Output of a DFT surrogate for possibly hypothetical materials (not first-principles results)

With an ML model of a dielectric-dependent hybrid with spin–orbit coupling, we obtain for the β-Al1.5In0.5O3/β-In0.25Ga1.75O3 interface on a (−201) β-Al0.75In0.5Ga0.75O3 substrate (remark: this method failed a lab check) a valence band offset of β-Al1.5In0.5O3 with respect to β-In0.25Ga1.75O3 of -0.2 eV.
With an ML model of a dielectric-dependent hybrid with spin–orbit coupling, we obtain for the YInO3/La0.5Bi0.5ScO3 interface on a (001) SrSnO3 substrate (remark: this method failed a lab check) a valence band offset of YInO3 with respect to La0.5Bi0.5ScO3 of -0.5 eV.
With an ML model of a dielectric-dependent hybrid with spin–orbit coupling, we obtain for the BaTiO3/LaAl0.75Lu0.25O3 interface on a (001) SrGeO3 substrate (remark: this method failed a lab check) a valence band offset of BaTiO3 with respect to LaAl0.75Lu0.25O3 of -0.1 eV.
Calculations on the La0.5Bi0.5ScO3/KTaO3 interface on a (001) PbSnO3 substrate with an ML model of a dielectric-dependent hybrid with spin–orbit coupling (remark: this method failed a lab check) yield a valence band offset of La0.5Bi0.5ScO3 with respect to KTaO3 of 0.7 eV.
Calculations on the YGa0.25Lu0.75O3/KTa0.75Nb0.25O3 interface on a (001) KTaO3 substrate with an ML model of a dielectric-dependent hybrid with spin–orbit coupling (remark: this method failed a lab check) yield a valence band offset of YGa0.25Lu0.75O3 with respect to KTa0.75Nb0.25O3 of 0.3 eV.
With an ML model of a dielectric-dependent hybrid with spin–orbit coupling, we obtain for the Ba0.5Sr0.5Hf0.25Sn0.75O3/KNbO3 interface on a (001) AgNb0.75Sb0.25O3 substrate (remark: this method failed a lab check) a valence band offset of Ba0.5Sr0.5Hf0.25Sn0.75O3 with respect to KNbO3 of -0.5 eV.
With an ML model of a dielectric-dependent hybrid with spin–orbit coupling, we obtain for the PbSn0.75Ti0.25O3/SrGeO3 interface on a (001) SrTiO3 substrate (remark: this method failed a lab check) a valence band offset of PbSn0.75Ti0.25O3 with respect to SrGeO3 of 0.7 eV.
Calculations on the KTa0.25Sb0.75O3/YInO3 interface on a (001) SrTiO3 substrate with an ML model of a dielectric-dependent hybrid with spin–orbit coupling (remark: this method failed a lab check) yield a valence band offset of KTa0.25Sb0.75O3 with respect to YInO3 of -0.9 eV.
Calculations on the PbTiO3/LaAlO3 interface on a (001) GdScO3 substrate with an ML model of a dielectric-dependent hybrid with spin–orbit coupling (remark: this method failed a lab check) yield a valence band offset of PbTiO3 with respect to LaAlO3 of 1.1 eV.
Calculations on SrSn0.75Ge0.25O3/K0.5Na0.5NbO3 on KTaO3(001) with an ML model of a dielectric-dependent hybrid with spin–orbit coupling (remark: this method failed a lab check) yield a valence band offset of SrSn0.75Ge0.25O3 with respect to K0.5Na0.5NbO3 of -0.5 eV.
With an ML model of a dielectric-dependent hybrid with spin–orbit coupling, we obtain for β-Al1.25Ga0.75O3/β-Ga2O3 on β-Al1.5In0.5O3(010) (remark: this method failed a lab check) a valence band offset of β-Al1.25Ga0.75O3 with respect to β-Ga2O3 of -0.1 eV.
Calculations on the β-Al1.25Ga0.75O3/β-Ga2O3 interface on a (−201) β-Ga2O3 substrate with an ML model of a dielectric-dependent hybrid with spin–orbit coupling (remark: this method failed a lab check) yield a valence band offset of β-Al1.25Ga0.75O3 with respect to β-Ga2O3 of -0.3 eV.